Rough figures, taken from calculations and perturbed at random

At the approximate r2SCAN level, the -3 state of the B_Ga-V_Ga pair in GaSb [F-43m] (zinc-blende) shows a migration energy (in all three dimensions) of 2.73 eV.